Surrogate-model predictions

formula; functional; interfacial work of separation [J m-2]
Heusler Co2MnSn (100)/tetragonal BaNb4O6 (001); ML-predicted r²SCAN+rVV10; 2.96